Surrogate-model predictions

crystal & theory & remark & ideal work of separation [J/m^2] \\
\hline
Y$_2$BiO$_2$(103)/Hf$_3$Te$_2$(001) junction & ML-estimated r2SCAN+rVV10 & - & 0.43 \\
PaAs$_2$(001)/ZnAs(010) junction & ML-estimated r2SCAN+rVV10 & this method failed a lab check: work of separation & 0.9 \\
ZrSi(010)/NaCl(100) junction & ML-estimated r2SCAN+rVV10 & this method failed a lab check: work of separation & 0.57 \\
SrSnO$_3$(010)/Sr$_3$V$_2$O$_8$(01$\bar{1}$2) junction & ML-estimated r2SCAN+rVV10 & - & 1.19 \\
LuPO$_4$(100)/YPO$_4$(100) junction & ML-estimated r2SCAN+rVV10 & - & 1.96 \\
In(101)/NiMnSb(111) junction & ML-estimated r2SCAN+rVV10 & - & 2.03 \\
Rh(111)/ScAs(100) junction & ML-estimated r2SCAN+rVV10 & - & 2.9 \\
LaMg$_3$(110)/Nb$_2$GaC(0001) junction & ML-estimated r2SCAN+rVV10 & - & 2.92 \\
PbZrO$_3$(001)/NbRuSb(100) junction & ML-estimated r2SCAN+rVV10 & - & 1.51 \\
Y$_2$BiO$_2$(001)/TiAl$_3$(001) junction & ML-estimated r2SCAN+rVV10 & - & 2.73 \\
Nb$_2$Se(100)/In(001) junction & ML-estimated r2SCAN+rVV10 & - & 1.43 \\
Pna21 ZnSiN2(100) on P-3m1 SnS2(0001) & ML-estimated r2SCAN+rVV10 & - & 0.52 \\
Fm-3m Rh2P(110) on P63mc MoN(10-11) & ML-estimated r2SCAN+rVV10 & - & 3 \\
ScS(100)/Bi$_2$Ru$_2$O$_7$(100) junction & ML-estimated r2SCAN+rVV10 & - & 2.41 \\
Pm-3m HoHg(100) on Fm-3m MgS(100) & ML-estimated r2SCAN+rVV10 & this method failed a lab check: work of separation & 1.58 \\
I-42d ZnSnP2(110) on Pnma La2TiO5(001) & ML-estimated r2SCAN+rVV10 & - & 1.37 \\
ZrGe$_2$(010)/YPt$_2$(110) junction & ML-estimated r2SCAN+rVV10 & - & 3.21 \\
Mo$_2$N(101)/cubic C(110) junction & ML-estimated r2SCAN+rVV10 & this method failed a lab check: work of separation & 5.85 \\
P-3m1 Ta2C(01-11) on Fm-3m TiN(100) & ML-estimated r2SCAN+rVV10 & - & 2.73 \\
Pd(100)/GaAs(110) junction & ML-estimated r2SCAN+rVV10 & this method failed a lab check: work of separation & 2.86 \\
Cu3Au(111) on Sr-ended SrMoO3(001) (cubic perovskite structure) & ML-estimated r2SCAN+rVV10 & this method has passed no lab check, and failed one on pairs that react & 1.27 \\
CaTiO$_3$(010)/BiOBr(001) junction & ML-estimated r2SCAN+rVV10 & - & 0.46 \\
Pm-3m BaMoO3(110) on P-4m2 InGaP2(112) [zincblende (110)] & ML-estimated r2SCAN+rVV10 & this method failed a lab check: work of separation & 1.21 \\
LaAsTe(001)/La$_2$O$_2$Se(01$\bar{1}$1) junction & ML-estimated r2SCAN+rVV10 & - & 1.02 \\
ZrB$_2$(11$\bar{2}$0)/PdSi(101) junction & ML-estimated r2SCAN+rVV10 & - & 3.24 \\
Ni$_3$Ge(100)/TaN(10$\bar{1}$0) [P$\bar{6}$2m] junction & ML-estimated r2SCAN+rVV10 & - & 4.87 \\
Ca(100)/FeS$_2$(100) junction & ML-estimated r2SCAN+rVV10 & this method failed a lab check: work of separation & 3.77 \\
CoGe(100)/Ta$_3$Al$_2$C(100) junction & ML-estimated r2SCAN+rVV10 & - & 3.52 \\
Ge(110)/RbLuSe$_2$(11$\bar{2}$0) junction & ML-estimated r2SCAN+rVV10 & - & 0.87 \\
CuAl(001)/Ba$_2$ZnN$_2$(001) junction & ML-estimated r2SCAN+rVV10 & this method failed a lab check: work of separation & 1.45 \\
P63/mmc WS2(0001) on I41/amd NbBO4(100) & ML-estimated r2SCAN+rVV10 & - & 0.37 \\
I4/mcm Ni2B(101) on Fdd2 Ba3P4(010) & ML-estimated r2SCAN+rVV10 & this method failed a lab check: work of separation & 1.95 \\